Task: estimate the ML-r2SCAN with HSE06 band edges result for RhTe2 on ZnO(000-1) (remark: this method failed a lab check).
Answer: n-type Schottky barrier 1.72 eV

Q: What does ML-r2SCAN with HSE06 band edges give for PdPb2 on a β-Ga2O3(001) substrate (remark: this method failed a lab check)?
A: The n-type Schottky barrier is 0.86 eV.

Q: What does ML-r2SCAN with HSE06 band edges give for Ag on an AlGaN2(000-1) substrate (remark: this method failed a lab check)?
A: The n-type Schottky barrier is 3.32 eV.

Q: What does ML-r2SCAN with HSE06 band edges give for Ho on a ZnO(0001) substrate (remark: this method failed a lab check; 4f levels left out)?
A: The n-type Schottky barrier is 0.11 eV.

Task: estimate the ML-r2SCAN with HSE06 band edges result for Ni on a diamond(111) substrate (remark: this method failed a lab check).
Answer: n-type Schottky barrier 4.37 eV

Q: What does ML-r2SCAN with HSE06 band edges give for CrP2 on an AlGaN2(0001) substrate (remark: this method failed a lab check)?
A: The n-type Schottky barrier is 1.53 eV.

Q: What does ML-r2SCAN with HSE06 band edges give for Hf5Si3 on an InGaAs2(001) substrate (remark: this method failed a lab check)?
A: The n-type Schottky barrier is -0.05 eV.

Task: estimate the ML-r2SCAN with HSE06 band edges result for TaCo2Ga on a ZnO(10-10) substrate (remark: this method failed a lab check).
Answer: n-type Schottky barrier -0.18 eV